Estimates, from a fitted model

Columns: ML-estimated band gap E_g [eV]; ML-estimated Debye temperature [K]; ML-estimated bulk modulus [GPa]; ML-estimated melting temperature [K]
Cs<sub>2</sub>AgBi<sub>0.73</sub>Sb<sub>0.27</sub>Br<sub>6</sub>: 2.1 138 23.4 815
As<sub>2</sub>GaRb<sub>3</sub>: 1.1 153 18.3 933
orthorhombic Pr<sub>0.85</sub>La<sub>0.15</sub>CrO<sub>3</sub> (Pnma, orthorhombic): 3.0 530 188 2589
BrMg<sub>2</sub>N: 3.7 454 78 1557
Y0.04Ho1.96O3: 5.4 392 149 2631
Rb<sub>1.54</sub>Zn<sub>1.3</sub>Pb<sub>6.7</sub>O<sub>16</sub>: 2.1 254 105 1278
Au3BiS4: 0.9 144 51 878
CeOS: 2.2 353 104 2046